Estimates, from a fitted model

# ML-estimated elastic modulus E [gigapascals]; ML-estimated enthalpy of formation [eV/atom]; ML-estimated thermal conductivity λ [W/(m K)]; ML-estimated Debye characteristic temperature [K]
Zn<sub>6</sub>Sm<sub>3</sub>P<sub>7</sub>: 116 -0.87 3.29 344
MnSr<sub>2</sub>Si<sub>2</sub>: 83 -0.47 2.25 308
Fe1.69Al0.31: 193 -0.11 32.5 442
P6<sub>3</sub>/mmc Ta<sub>0.33</sub>Fe<sub>0.22</sub>Al<sub>0.18</sub>In<sub>0.27</sub>: 207 -0.18 5.1 327
Ni<sub>4</sub>Sb<sub>4.22</sub>Sn<sub>7.78</sub>: 102 -0.22 35.9 250
Pr<sub>0.5</sub>Tm<sub>0.5</sub>B: 134 -0.51 16.4 334
ScCo<sub>0.95</sub>Ni<sub>0.05</sub>Si: 211 -0.83 5.3 508
Si<sub>0.96</sub>Ge<sub>0.04</sub>C: 432 -0.35 165 1081
BrS<sub>1.85</sub>Se<sub>0.1</sub>: 14.3 -0.12 1.23 147
Ni3.04Ga0.044Al0.836Ta0.08: 217 -0.39 20.7 460
Ge3Hf2N2Ti3: 253 -1.20 16.9 426
Cu<sub>6</sub>Se<sub>7</sub>: 49.6 -0.18 8.9 220
Mn<sub>4</sub>Mg<sub>5</sub>Gd<sub>5</sub>Al<sub>12</sub>Si<sub>6</sub>: 149 -0.44 3.21 419
Ta<sub>2</sub>V<sub>3.18</sub>Si<sub>0.82</sub>: 266 -0.31 12.4 396
GaScEr: 97 -0.59 6.8 268
Nb<sub>0.5</sub>Ge<sub>0.5</sub>: 234 -0.48 15.6 417
NSi<sub>2</sub>: 190 -0.45 44.0 681
Ti3NNi2: 245 -0.88 7.2 476
Eu<sub>0.99</sub>Pd<sub>0.01</sub>: 18.1 -0.09 2.01 117
Mn<sub>0.83</sub>Cu<sub>1.17</sub>O<sub>2</sub>: 105 -1.34 4.63 380
Ta<sub>0.395</sub>Ti<sub>0.17</sub>V<sub>0.04</sub>Mo<sub>0.395</sub>C: 483 -0.54 18.3 640
NiAu3: 105 0.04 94 196
Ge<sub>0.12</sub>Al<sub>0.68</sub>Cu<sub>6.32</sub>W<sub>0.88</sub>: 167 0.03 22.2 321
Sr$_2$CoCuC$_2$: 89 -0.12 3.59 317